# Output of a DFT surrogate for materials that may not exist (not first-principles results)

With ML-DFT (r2SCAN), we obtain for orthorhombic SrW₅Si₃ (space group Pmm2, No. 25) a reflectance (550 nm) of 50.7 %.

Calculations on tetragonal MgZnFe₂ (space group I4/mmm, No. 139) with ML-DFT (r2SCAN) yield a reflectance (550 nm) of 54.9 %.

With ML-DFT (r2SCAN), we obtain for monoclinic Zr₆VNi₃Ru₃Pt₃ (space group P2/m, No. 10) a reflectance (550 nm) of 53.9 %.

With ML-DFT (r2SCAN), we obtain for monoclinic Ac₅MgC₅ (space group C2/m, No. 12) a reflectance (550 nm) of 38.6 %.

With ML-DFT (r2SCAN), we obtain for orthorhombic VNi₆Zn₅ (space group Cmmm, No. 65) a reflectance (550 nm) of 63.1 %.

With ML-DFT (r2SCAN), we obtain for Sr2Au3SiGe4 (space group P4/mmm) a reflectance (550 nm) of 50.8 %.

Calculations on Ti2CuAl (space group P21/m) with ML-DFT (r2SCAN) yield a reflectance (550 nm) of 51.9 %.

With ML-DFT (r2SCAN), we obtain for Sr2BaRh4Sb3 (space group P-4m2) a reflectance (550 nm) of 47.0 %.

With ML-DFT (r2SCAN), we obtain for cubic HfS (space group Fm3̄m, No. 225) a reflectance (550 nm) of 80.3 %.

Calculations on hexagonal Sc₅Ni₆Zr (space group P6/mmm, No. 191) with ML-DFT (r2SCAN) yield a reflectance (550 nm) of 44.0 %.

Calculations on V4SiC2 (space group Cmcm) with ML-DFT (r2SCAN) yield a reflectance (550 nm) of 52.7 %.

With ML-DFT (r2SCAN), we obtain for tetragonal TiFe₂Ir₅ (space group I4/mmm, No. 139) a reflectance (550 nm) of 65.1 %.

With ML-DFT (r2SCAN), we obtain for tetragonal NiIr₂Zn₅ (space group I4/mmm, No. 139) a reflectance (550 nm) of 58.2 %.

With ML-r²SCAN+rVV10, we obtain for trigonal CdMg₂Sb₂ (space group P3̄m1, No. 164) a reflectance (550 nm) of 47.1 %.

With ML-DFT (r2SCAN), we obtain for tetragonal Dy₄Cu₃Pd (space group I4/mmm, No. 139) a reflectance (550 nm) of 41.9 %.

Calculations on orthorhombic Zr₃IrPd₂ (space group Cmmm, No. 65) with ML-DFT (r2SCAN) yield a reflectance (550 nm) of 50.3 %.

With ML-DFT (r2SCAN), we obtain for Sc5Mg4Zn (space group P4/mmm) a reflectance (550 nm) of 54.6 %.

With ML-r²SCAN+rVV10, we obtain for orthorhombic NbPtZn₅ (space group Cmcm, No. 63) a reflectance (550 nm) of 52.2 %.

Calculations on tetragonal Ca₂Ga₂PdPt₃ (space group P4/mmm, No. 123) with ML-DFT (r2SCAN) yield a reflectance (550 nm) of 59.2 %.

With ML-DFT (r2SCAN), we obtain for orthorhombic Mg₆InAl₂ (space group Ama2, No. 40) a reflectance (550 nm) of 86.8 %.

With ML-DFT (r2SCAN), we obtain for rhombohedral La₂In₇ (space group R3̄m, No. 166) a reflectance (550 nm) of 67.6 %.

With ML-DFT (r2SCAN), we obtain for hexagonal Rh₂Zr₉S₆ (space group P6̄2m, No. 189) a reflectance (550 nm) of 51.2 %.

Calculations on tetragonal TaCo₂Cu (space group P4/mmm, No. 123) with ML-DFT (r2SCAN) yield a reflectance (550 nm) of 61.7 %.

With ML-DFT (r2SCAN), we obtain for cubic Tl (space group Im3̄m, No. 229) a reflectance (550 nm) of 74.9 %.